Learned estimates of DFT results for real and hypothetical materials

Calculations on Bi2MgSnO6 (R3) (evaluated at temperature T = 300 K) with ML-r²SCAN yield a lattice thermal conductivity of 3.51 W/(m K).
With ML-r2SCAN+rVV10, we obtain for Zn3RuSe8 (R-3) (evaluated at temperature T = 300 K) a lattice thermal conductivity of 1.67 W/(m K).